Estimates for ideal, clean interfaces

Im-3m V(100) on P63/mmc Os(10-10) | surrogate r2SCAN+rVV10 | work of separation 5.9 J/m²
I4/mmm In(110) on Pn-3m SiC2N4(100) | surrogate r2SCAN+rVV10 (remark: this method failed a lab check: work of separation) | work of separation 0.66 J/m²
film of rhombohedral Ni3C (11-23) on tetragonal VNi3 (001) | surrogate r2SCAN+rVV10 | work of separation 5.51 J/m²
film of cubic Mo3Ga (111) on TiSi2 (010) [Cmcm] | surrogate r2SCAN+rVV10 | work of separation 4.42 J/m²
film of hexagonal TaS2 (0001) on L12 CuAu3 (110) | surrogate r2SCAN+rVV10 | work of separation 1.25 J/m²
P63/mmc Zr3Al3C5(0001) on Fm-3m PtIn2(111) | surrogate r2SCAN+rVV10 | work of separation 1.87 J/m²
film of tetragonal MnIr (110) on tetragonal Y2BiO2 (101) | surrogate r2SCAN+rVV10 | work of separation 1.99 J/m²
film of orthorhombic SrZnO2 (001) on cubic BP (111)A | surrogate r2SCAN+rVV10 | work of separation 2.56 J/m²
film of cubic SrMg (110) on tetragonal Hf3Ge2 (110) | surrogate r2SCAN+rVV10 | work of separation 2.38 J/m²
film of tetragonal AgYTe2 (001) on triclinic HfZrO4 (001) [baddeleyite (001)] | surrogate r2SCAN+rVV10 | work of separation 1.06 J/m²
film of cubic PtSn2 (111) on cubic C (111) | surrogate r2SCAN+rVV10 (remark: this method failed a lab check: work of separation) | work of separation 2.6 J/m²
Au (111) on Mg-terminated KMgF3 (001) | surrogate r2SCAN+rVV10 (remark: this method failed a lab check: a work of adhesion's change between two substrates) | work of separation 0.47 J/m²
R-3 MgPSe3(0001) on P63/mmc ScAl3C3(0001) | surrogate r2SCAN+rVV10 | work of separation 1.29 J/m²
film of hexagonal K3P (0001) on cubic Mg2Sn (111) | surrogate r2SCAN+rVV10 | work of separation 0.72 J/m²
film of hexagonal Co (0001) on tetragonal CoGa3 (001) | surrogate r2SCAN+rVV10 | work of separation 3.19 J/m²
film of hexagonal Cd (0001) on cubic YIr2 (111) | surrogate r2SCAN+rVV10 | work of separation 2.41 J/m²